Estimates for ideal, clean interfaces

1. tetragonal Ta3B2 (111)/cubic Co2MnGe (111) interface: ML-r²SCAN+rVV10 work of separation 5.32 J/m²
2. monoclinic Pt3Si (10-1)/orthorhombic HfGeTe4 (010) interface: ML-r²SCAN+rVV10 (remark: this method failed a lab check: work of separation) work of separation 0.77 J/m²
3. P63mc MoN(10-10) on R32 Ni3S2(10-11): ML-r²SCAN+rVV10 work of separation 1.98 J/m²
4. cubic zinc gallate (110)/orthorhombic strontium pyroniobate (010) interface: ML-r²SCAN+rVV10 work of separation 1.02 J/m²
5. interface between gallium (010) and baddeleyite-structured zirconia (−111): ML-r²SCAN+rVV10 (remark: this method failed a lab check: a work of adhesion's change between two substrates) work of separation 0.88 J/m²
6. interface between tin (100) and polar orthorhombic hafnia-structured hafnium oxide (210): ML-r²SCAN+rVV10 (remark: this method failed a lab check: a work of adhesion's change between two substrates) work of separation 0.8 J/m²
7. cubic yttrium dihydride (110)/trigonal strontium metaantimonate (11-20) interface: ML-r²SCAN+rVV10 (remark: this method failed a lab check: work of separation) work of separation 3.03 J/m²
8. Fm-3m NbC(100) on P-3m1 TiTe2(0001): ML-r²SCAN+rVV10 work of separation 0.89 J/m²
9. cubic copper (111)/cubic rhodium (110) interface: ML-r²SCAN+rVV10 work of separation 3.82 J/m²
10. cubic VRh3 (110)/titanium disilicide (021) [Cmcm] interface: ML-r²SCAN+rVV10 work of separation 4.95 J/m²
11. tetragonal HfSiS (001)/4H silicon carbide (11-20) interface: ML-r²SCAN+rVV10 (remark: this method failed a lab check: work of separation) work of separation 0.32 J/m²
12. Pa-3 RuTe2(100) on F-43m CdSe(110): ML-r²SCAN+rVV10 work of separation 0.59 J/m²